However they are worded, all statements below give machine-learned estimates of the named method's results, not calculations or measurements. Some random noise has been added.

The ML-predicted HSE06 data give the binding energy E$_b$ for neutral defects (energy released on pairing) for the $\mathrm{Li_{Sr}}$–$\mathrm{Cl_{i}}$ pair in antiferrodistortive SrTiO$_3$ as 2.2 eV.
For reference, the ML-predicted HSE06 binding energy Eb (neutral defects, energy cost of separating the pair) for the Co_i–Bi_Ca complex in fluorite calcium difluoride is about 1.1 eV.
The binding energy (positive if they attract) (between neutral defects) for the Scᵢ–Ca_C pair in diamond (C), according to ML-predicted HSE06, is about 8.51 eV.
According to ML-predicted HSE06, the binding energy (cost of moving the two defects far apart, all species neutral) for a vacant Mo site with the Ru_Mo substitutional defect as its nearest neighbour in 1L MoS$_{2}$ equals 1.03 eV.
We report the ML-predicted HSE06 binding energy (positive if they attract) (between neutral defects) for Ga on Al's site next to interstitial C in rhombohedral LaAlO3 (R-3c) as about 0.8 eV.
Result for a pair made of a Ge-on-Mg substitution and Co in an interstitial position in MgO (magnesium oxide), ML-predicted HSE06 level, Eb (neutral pair from neutral constituents, positive if bound): 2.50 eV.
ML-predicted HSE06 complex binding energy (neutral pair from neutral constituents, positive means attraction) for Pt on Ga's site next to Pt on Ga's site in β-Ga2O3 (C2/m): 0.2 eV.
Method: ML-predicted HSE06; property: binding energy of the complex (neutral pair from neutral constituents, isolated defects minus complex); structure: a Si-for-B substitution neighboring a S-for-N substitution in h-boron nitride (P6_3/mmc); value: 2.10 eV.
This section concerns an interstitial zinc atom neighboring an interstitial niobium atom in rhombohedral AlLaO3 (R-3c), whose binding energy for neutral defects (isolated defects minus complex) in ML-predicted HSE06 is 0.8 eV.
